These calculated values have been blurred a little, so none is exact

| formula | space group | system | theory | remark | hopping barrier for long-range diffusion (along [0 1 0]) [eV] |
|---|---|---|---|---|---|
| GeO2 | P42/mnm | Mo_int in the +5 charge state, rutile, unpaired electrons: 1 | approximate r2SCAN | r2SCAN's barrier changed by +0.49 eV from the smaller supercell to the larger, so it may not be converged in the cell's size | 2.53 |